Estimated by a model fitted to DFT

We ran ML-estimated HSE06 on Sb substituting for Ga adjacent to Mg occupying one Ga site in zinc-blende GaAs [F-43m] and found that its binding energy of the neutral pair is 1.89 eV.
We ran ML-estimated HSE06 on Lu substituting for Ga and the S-on-P substitution side by side in zinc-blende GaP [F-43m] and found that its binding energy (positive if they attract) (Lu_Ga(0) + S_P(+1) → Lu_Ga–S_P(+1)) is 0.22 eV.
When the nearest-neighbour configuration of the Ge_In substitutional defect and the Ca_In substitutional defect in ZB InP is calculated with ML-HSE06, the binding energy, neutral complex from neutral partners is 1.72 eV.
We ran surrogate HSE06 on a Sr_Hf substitution beside an I_O substitution in monoclinic HfO2 and found that its binding energy of the -3 complex is 0.64 eV.